{"formula": "Zn3Ca2Ti2", "sg": "#12", "xc": "ML-DFT (r2SCAN)", "bulk modulus [GPa]": 55}
{"formula": "C10H17N7O2", "sg": "#2", "case": "O self-interstitial (O(i))", "xc": "ML-hybrid DFT (HSE06)", "remark": "further charges may be stable", "(+/0) donor level above the valence band [eV]": 0.57}
{"formula": "Si11As4", "sg": "#115", "case": "Si vacancy (V(Si))", "xc": "ML-hybrid DFT (HSE06)", "remark": "further charges may be stable", "(0/-) acceptor level above the valence band [eV]": 0.62}
{"formula": "CoSbO4", "sg": "#141", "case": "temperature: 300", "xc": "ML-DFT (r2SCAN)", "average lattice thermal conductivity κ_L at 300 K without isotope scattering (Boltzmann transport equation, r2SCAN) [W m⁻¹ K⁻¹]": 7.6}
{"formula": "Ti0.6Zr0.28Ba0.12O1.88 glass", "xc": "ML-r²SCAN+rVV10", "remark": "a learned potential made the glass", "mass density (ρ) [g/cc]": 4.59}
{"formula": "Sm2NaRbO4", "sg": "#194", "xc": "ML-r²SCAN+U and HSE06", "high-frequency dielectric constant": 3.35}
{"formula": "V2Zn2O7", "sg": "#15", "case": "Y-on-Zn substitution (Y(Zn)), in the growth that favours it most", "xc": "ML-r²SCAN with HSE06 band edges", "remark": "further charges may be stable", "formation energy with the Fermi level at midgap [eV]": 0.32}
{"formula": "K4Si2Bi2Pt2O11", "sg": "#2", "xc": "ML-hybrid DFT (HSE06)", "high-frequency dielectric constant": 3.43}
{"formula": "In4Ca2HSe9", "sg": "#164", "xc": "ML-DD-r²SCANH with spin-orbit coupling", "estimated energy gap [eV]": 1.23}
{"formula": "trigonal Sm2O2S(0001) covered by face-centered cubic Al(111), fit 2", "xc": "ML-r²SCAN+rVV10 with HSE06 band edges", "remark": "this method failed a lab check; 4f levels left out", "barrier height Φ_Bn [eV]": 0.80}
{"formula": "amorphous Ga57Sc39Sn4 oxide", "xc": "ML-r²SCAN+rVV10", "remark": "a learned potential made the glass", "Young's modulus (Y) [GPa]": 123}
{"formula": "RhSn2 on F-terminated diamond(111)", "xc": "ML-r²SCAN with HSE06 band edges", "remark": "this method failed a lab check", "barrier height Φ_Bn [eV]": 0.81}
{"formula": "tetragonal SnO(001)/tetragonal BaTiO3(110) stack, fit 2", "xc": "ML-r²SCAN+rVV10", "remark": "this method failed a lab check", "work per unit area to separate the interface into two free surfaces [J/m²]": 0.41}
{"formula": "chalcopyrite AlAgTe2", "case": "(110) surface, from the bulk band edges", "xc": "ML-hybrid DFT (HSE06)", "ionization potential (IP) [eV]": 5.66}
{"formula": "Cr(110) on Mg2SiO4(100) (olivine structure)", "xc": "ML-r²SCAN+rVV10", "remark": "this method failed a lab check", "reversible work per unit area to separate the interface into two free surfaces [J/m²]": 1.17}
{"formula": "HgAg2GeSe4", "sg": "#121", "case": "single Ag ↔ Hg site swap, charge: 0", "xc": "ML-r²SCAN+rVV10", "antisite pair formation energy (nearby sites) [eV]": 0.10}
{"formula": "InAg6Mg2", "sg": "#136", "xc": "ML-DFT-PBEsol", "formation enthalpy [eV per atom]": -0.12}
{"formula": "Al8W5", "sg": "#160", "case": "single Al ↔ W site swap, charge: 0", "xc": "ML-DFT (r2SCAN)", "antisite pair formation energy (nearby sites) [eV]": 0.76}
{"formula": "Tc3B2S9", "sg": "#189", "case": "(10-12) surface", "xc": "ML-r²SCAN+rVV10", "surface energy [J/m²]": 0.87}
{"formula": "Ti(0001) on WO3(010) (monoclinic tungsten trioxide structure)", "xc": "ML-r²SCAN+rVV10", "remark": "this method failed a lab check", "reversible work per unit area to separate the interface into two free surfaces [J/m²]": 4.01}
{"formula": "Pb6Nb2Mn6O17", "sg": "#176", "case": "at 300 K", "xc": "ML-r²SCAN+U", "lattice contribution to thermal conductivity in the isotopically pure limit [W m⁻¹ K⁻¹]": 1.16}
{"formula": "As7Sb64Se29 glass", "xc": "ML-r²SCAN+rVV10", "remark": "a learned potential made the glass", "formation energy per atom (E_form) [eV per atom]": -0.01}
{"formula": "InGaAs (In content 50%)/In0.5625Al0.25Ga0.1875As (substrate: In0.625Al0.375As(001))", "xc": "ML-HSE06+SOC", "remark": "this method failed a lab check", "conduction band discontinuity ΔE_c (positive if higher in In0.5625Al0.25Ga0.1875As) [eV]": 0.21}
{"formula": "Ho2Si4CN6", "sg": "#43", "xc": "ML-hybrid DFT (HSE06)", "remark": "4f levels left out", "estimated energy gap [eV]": 4.14}
{"formula": "AlPSb (Sb content 31.25%)/In0.5625Al0.0625Ga0.375P (substrate: GaAs(001))", "xc": "ML-HSE06+SOC", "remark": "this method failed a lab check", "valence band discontinuity ΔE_v (positive if higher in AlP0.6875Sb0.3125) [eV]": 0.35}
{"formula": "interface between crystalline ScTiC2 and amorphous HfO2, with 2 O/nm² at the interface", "xc": "ML-DFT (r2SCAN)", "remark": "a learned potential made the glass; this method failed a lab check", "EWF [eV]": 3.46}
{"formula": "Ti0.54Ta0.36Ba0.1O2.08 glass", "xc": "ML-r²SCAN with HSE06's shift", "remark": "a learned potential made the glass; this method failed a lab check", "estimated Tauc bandgap E_g [eV]": 4.23}
{"formula": "AlCdNaTe3", "sg": "#122", "case": "(110) surface", "xc": "ML-DFT (r2SCAN)", "ionization potential (IP) [eV]": 5.54}
{"formula": "TaLi8Sb7O24", "sg": "#12", "case": "neutral Li vacancy (V(Li)), Li-rich", "xc": "ML-DFT (r2SCAN)", "ΔE_f [eV]": 5.61}
{"formula": "Ba3SrPd2", "sg": "C2/m", "case": "(20-1) surface", "xc": "an ML model of the study of adsorption in HSE06+D4 (starting from r²SCAN's structures)", "HSE06-D4 E_ad of F [eV]": -2.89}
{"formula": "TaCr2Ba4S9", "sg": "#150", "xc": "ML-DFT (r2SCAN)", "estimated energy gap [eV]": 0.24}
{"formula": "In(101)/corundum-structured Ga2O3(01−12)", "xc": "ML-r²SCAN+rVV10 with HSE06 band edges", "barrier height Φ_Bn [eV]": 0.91}